Surrogate-model predictions

formula	method	remark	work of separation (WoS) [J/m2]
orthorhombic TiGe₂(010)/trigonal SnSe₂(0001)	ML-estimated r2SCAN+rVV10	this method failed a lab check: work of separation	1.2